Values estimated by a neural network for possibly hypothetical materials.

Calculations on AgKFr2F6 (#225) with ML-r2SCAN yield a rate of change of the band gap with pressure of 6 meV/GPa.
Calculations on C12H8Ag2MgN8 (#15) with ML-r2SCAN+rVV10 yield a rate of change of the band gap with pressure of -86 meV/GPa.
With ML-r2SCAN, we obtain for Si4ZnO9 (#13) a rate of change of the band gap with pressure of 32 meV/GPa.
Calculations on CrMg5S6 (#12) with ML-r2SCAN yield a rate of change of the band gap with pressure of -24 meV/GPa.
With ML-r2SCAN, we obtain for Ba3Si2 (#96) a rate of change of the band gap with pressure of 12 meV/GPa.
With ML-r2SCAN, we obtain for CuSeO4 (#11) a rate of change of the band gap with pressure of -36 meV/GPa.
Calculations on Cu2MnSiO4 (I-42m) with ML-r2SCAN+U yield a rate of change of the band gap with pressure of 9 meV/GPa.
With ML-r2SCAN+rVV10, we obtain for Ra2Ti3S8 (C2/m) a rate of change of the band gap with pressure of -23 meV/GPa.
With ML-r2SCAN, we obtain for SbON (#14) a rate of change of the band gap with pressure of -27 meV/GPa.
Calculations on Ni2MgO4 (#8) with ML-r2SCAN+U yield a rate of change of the band gap with pressure of -2 meV/GPa.
Calculations on Na2ZrF6 (P21/c) with ML-r2SCAN yield a rate of change of the band gap with pressure of 9 meV/GPa.
Calculations on Cr3TlY4O12 (#2) with ML-r2SCAN+U yield a rate of change of the band gap with pressure of 0 meV/GPa.
Calculations on AgYGeTe3 (#11) with ML-r2SCAN+rVV10 yield a rate of change of the band gap with pressure of -60 meV/GPa.
Calculations on MoZnMg2O6 (#146) with ML-r2SCAN yield a rate of change of the band gap with pressure of -8 meV/GPa.
With ML-r2SCAN, we obtain for RaZnBe2B2O6F2 (#147) a rate of change of the band gap with pressure of 74 meV/GPa.
With ML-r2SCAN+U+rVV10, we obtain for CH2CoS3 (#148) a rate of change of the band gap with pressure of -84 meV/GPa.
With ML-r2SCAN+rVV10, we obtain for CsW2NO2F14 (#2) a rate of change of the band gap with pressure of -23 meV/GPa.
Calculations on Al2CdSe4 (#82) with ML-r2SCAN+rVV10 yield a rate of change of the band gap with pressure of 82 meV/GPa.
Calculations on ZnGe3Se4 (#6) with ML-r2SCAN+rVV10 yield a rate of change of the band gap with pressure of -32 meV/GPa.
Calculations on SbInO5 (#85) with ML-r2SCAN+U+rVV10 yield a rate of change of the band gap with pressure of 47 meV/GPa.
Calculations on Fe2S3 (#206) with ML-r2SCAN yield a rate of change of the band gap with pressure of -23 meV/GPa.
With ML-r2SCAN+rVV10, we obtain for Rb4As2Se5 (Cm) a rate of change of the band gap with pressure of -35 meV/GPa.
Calculations on C28H40O2 (P-1) with ML-r2SCAN yield a rate of change of the band gap with pressure of -62 meV/GPa.
Calculations on VSc7I12 (R-3) with ML-r2SCAN+rVV10 yield a rate of change of the band gap with pressure of -54 meV/GPa.
Calculations on Ce3(BO3)2F3 (Amm2) with ML-r2SCAN+U yield a rate of change of the band gap with pressure of -8 meV/GPa.
With ML-r2SCAN+rVV10, we obtain for Ge5H13BiN2O9P2 (#11) a rate of change of the band gap with pressure of -75 meV/GPa.
With ML-r2SCAN, we obtain for Ca2ZrS4 (Cmmm) a rate of change of the band gap with pressure of -43 meV/GPa.
Calculations on C4H8AgNO3S2 (#14) with ML-r2SCAN+rVV10 yield a rate of change of the band gap with pressure of -108 meV/GPa.
With ML-r2SCAN+rVV10, we obtain for Ca3As2O (Pbam) a rate of change of the band gap with pressure of -11 meV/GPa.
With ML-r2SCAN+rVV10, we obtain for B2S (#5) a rate of change of the band gap with pressure of -11 meV/GPa.
With ML-r2SCAN+U, we obtain for CrAlY2O6 (#146) a rate of change of the band gap with pressure of 7 meV/GPa.